These notes report only estimates from a machine-learned model of what the named methods would give, not calculations or measurements. Some random noise has been added.

ML-r2SCAN+rVV10 puts the relaxed work of separation (cost per unit area of detaching the film, with the impurity on the more favourable face) for an interface holding 2.2 atoms of carbon per square nanometre between Cu(001) and N-terminated TaN(10-12) (tungsten carbide structure) (remark: this method has passed no lab check, and failed one on pairs that react) at about 2.1 J/m2.
Estimated work of adhesion (energy per area to part the interface into relaxed surfaces, leaving the impurity where the energy is lower) for the Pt3Sn(111)-on-V-terminated VB2(0001) (aluminium diboride structure) interface carrying fluorine impurities at 1.2e15 cm⁻² (remark: this method has passed no lab check, and failed one on pairs that react) (ML-r2SCAN+rVV10): about 0.4 J/m2.
For the interface between Ru(0001) and BaO-terminated BaZrO3(001) (cubic perovskite structure) containing a sheet density of 9.5e14 carbon atoms per cm² (remark: not checked against measurements), ML-r2SCAN gives the work of separation (relaxed separated slabs minus the joined interface, per unit area, with the impurity on its preferred side) as 1.27 J/m2.
For Cu(111)/Al2O3(0001) (corundum structure) with zirconium at an areal density of 5.1 nm^-2 between film and substrate (remark: this method failed a lab check: a work of adhesion's change between two substrates), the ML-r2SCAN+rVV10 relaxed work of adhesion is 2.7 J/m2.
Question: For the Au-Cu pair (Au_Si–Cu_Si) in diamond cubic silicon (Fd-3m), what is the binding energy (positive if they attract) (between neutral defects) in ML-HSE06? Answer: 0.7 eV.
